Estimated by a model fitted to DFT

4H-SiC, Se on the Si site beside Al in place of one Si atom by estimated HSE06 (remark: shallow levels aren't counted) → thermodynamic 0/-1 level above the valence band 2.6 eV
HfO2 (space group Pca21), complex of a W atom occupying a Hf site and an extra, interstitial H atom by ML-HSE06 → charge-neutral pair binding energy 1.81 eV